Surrogate-model predictions

ML-estimated r2SCAN+rVV10 gives P-3m1 Hf₂N₂S(0001) deposited on R-3m NaScO₂(0001) a W_sep of 0.5 J/m2.
ML-estimated r2SCAN+rVV10 gives C2/m Nb₂Se(100) deposited on Fm-3m Ni(111) a W_sep of 3.08 J/m2.
ML-estimated r2SCAN+rVV10 gives Fm-3m Co2FeAl(110) on P63/mmc V2AlC(0001) a W_sep of 5.32 J/m2.
ML-estimated r2SCAN+rVV10 gives Fm-3m Co₂MnAl(100) deposited on Pbca ZnSb(100) (remark: this method failed a lab check: work of separation) a W_sep of 2.31 J/m2.
ML-estimated r2SCAN+rVV10 predicts that I4/mmm Pt2Si(112) on P63/mmc LaSeF(10-12) (remark: this method failed a lab check: work of separation) has a W_sep of 1.24 J/m2.
ML-estimated r2SCAN+rVV10 predicts that P4/nmm CaHBr(001) deposited on P-4m2 Ga₂AsP(100) [zincblende (110)] has a W_sep of 0.24 J/m2.
ML-estimated r2SCAN+rVV10 predicts that Fd-3m PrMg₂(111) deposited on Pm-3n W(111) has a W_sep of 3.53 J/m2.
ML-estimated r2SCAN+rVV10 predicts that Fd-3m ScNi2(111) on P63/mmc Na3P(10-10) (remark: this method failed a lab check: work of separation) has a W_sep of 1.79 J/m2.
ML-estimated r2SCAN+rVV10 predicts that P2₁/c Co₂Al₉(001) deposited on Pnma PbCl₂(100) (remark: this method failed a lab check: work of separation) has a W_sep of 0.79 J/m2.
ML-estimated r2SCAN+rVV10 gives Pm-3m ZrIr3(100) on I-42d ZnSnP2(110) (remark: this method failed a lab check: work of separation) a W_sep of 3.8 J/m2.
ML-estimated r2SCAN+rVV10 gives R-3m CuRhO2(10-11) on Ibam SiSe2(010) a W_sep of 0.43 J/m2.
ML-estimated r2SCAN+rVV10 predicts that P4₂/mcm AgTaF₆(001) deposited on P4/nmm NaMgAs(001) has a W_sep of 1.17 J/m2.
ML-estimated r2SCAN+rVV10 predicts that Cmcm VB(010) deposited on Pnma BaCu₂Se₂(100) (remark: this method failed a lab check: work of separation) has a W_sep of 3.2 J/m2.
ML-estimated r2SCAN+rVV10 predicts that P-3m1 Ta₂C(0001) deposited on C2/m TaSb₂(001) has a W_sep of 4.33 J/m2.
ML-estimated r2SCAN+rVV10 gives P4/mmm MnAl(001) deposited on I-4 Cu₂ZnGeTe₄(001) (remark: this method failed a lab check: work of separation) a W_sep of 2.17 J/m2.
ML-estimated r2SCAN+rVV10 gives Fm-3m Co2MnSi(110) on Pm-3m NdZn(100) a W_sep of 3.07 J/m2.
ML-estimated r2SCAN+rVV10 predicts that P4/nmm NdSF(001) deposited on Fm-3m PbSe(100) has a W_sep of 0.4 J/m2.
ML-estimated r2SCAN+rVV10 gives R3c Ag₃AsS₃(11-20) deposited on F-43m AlSb(100) a W_sep of 1.27 J/m2.
ML-estimated r2SCAN+rVV10 gives I4/mmm In(001) deposited on P6₃/mcm Hf₅Ge₃(0001) a W_sep of 2.39 J/m2.
ML-estimated r2SCAN+rVV10 predicts that Pnma Cr3C(001) on Fm-3m LuS(100) has a W_sep of 2.47 J/m2.
ML-estimated r2SCAN+rVV10 gives Fm-3m K₂PdCl₆(100) deposited on Fm-3m GeTe(100) a W_sep of 0.18 J/m2.
ML-estimated r2SCAN+rVV10 gives the Pb(111)–Y₂Si₂O₇(110) interface (remark: this method failed a lab check: a work of adhesion's change between two substrates) a W_sep of 0.46 J/m2.
ML-estimated r2SCAN+rVV10 gives P6/mmm BaAg₅(10-10) deposited on P6₃/mmc InGaO₃(0001) (remark: this method failed a lab check: work of separation) a W_sep of 1.71 J/m2.
ML-estimated r2SCAN+rVV10 predicts that P4₂/nmc Nb₄O₅(100) deposited on F-43m InSb(110) (remark: this method failed a lab check: work of separation) has a W_sep of 1.96 J/m2.
ML-estimated r2SCAN+rVV10 gives the Al₃Sc(111)–TiSi(110) interface (remark: this method has passed no lab check, and failed one on pairs that react) a W_sep of 2.29 J/m2.
ML-estimated r2SCAN+rVV10 gives F-43m CdTe(100) deposited on P4/nmm BaHI(001) a W_sep of 0.39 J/m2.
ML-estimated r2SCAN+rVV10 gives Pnma GdScO₃(001) deposited on F-43m VFeSb(110) a W_sep of 2.41 J/m2.
ML-estimated r2SCAN+rVV10 predicts that Pm-3m SrMnO₃(100) deposited on I4/mmm Sr₂TiO₄(001) has a W_sep of 2.99 J/m2.
ML-estimated r2SCAN+rVV10 predicts that the Sr(111)–Al-ended AlB₂(0001) interface (remark: this method has passed no lab check, and failed one on pairs that react) has a W_sep of 1.42 J/m2.
ML-estimated r2SCAN+rVV10 gives P2₁/m MoTe₂(001) deposited on P6/mmm TaB₂(0001) a W_sep of 1.74 J/m2.
ML-estimated r2SCAN+rVV10 gives Fm-3m Cu(100) deposited on Pm-3m K₃AuO(110) (remark: this method failed a lab check: work of separation) a W_sep of 0.55 J/m2.
ML-estimated r2SCAN+rVV10 gives P4/mmm NbIr(100) deposited on Fd-3m SrPd₂(111) a W_sep of 2.64 J/m2.